Estimated by a model fitted to DFT

ML-estimated r²SCAN+rVV10 predicts that Co₂MnSn(100) covered by PdSb₂(100) has a work of separation W_sep of 2.73 J m-2. ML-estimated r²SCAN+rVV10 gives BaO(110) (rock salt type) covered by Ca(001) (remark: this method failed a lab check: a work of adhesion's change between two substrates) a work of separation W_sep of 1.02 J m-2. ML-estimated r²SCAN+rVV10 predicts that MgCu₂(110) covered by Ni₂Ge(100) has a work of separation W_sep of 2.82 J m-2. ML-estimated r²SCAN+rVV10 predicts that PtP₂(110) covered by TiNiSn(110) has a work of separation W_sep of 3.35 J m-2.